Predictions of a model fitted to DFT for known or invented materials

1. Rh3Zn4In2 in P-3m1: ML-r²SCAN Drude plasma energy ħΩ_p 5.28 eV
2. amorphous yttrium scandium silicon aluminum oxide (Sc/(Y+Sc+Si+Al) = 0.25, Si/(Y+Sc+Si+Al) = 0.24, Al/(Y+Sc+Si+Al) = 0.13): ML-r²SCAN (remark: a learned potential made the glass) formation energy per atom -3.47 eV per atom
3. Pt(Sc) alloy at 750 K: ML-r²SCAN Gibbs energy of GB segregation -0.12 eV
4. Mg12ZrTi3O20 (magnesium zirconium titanium oxide) in P-1: ML-r²SCAN predicted E_gap 3.65 eV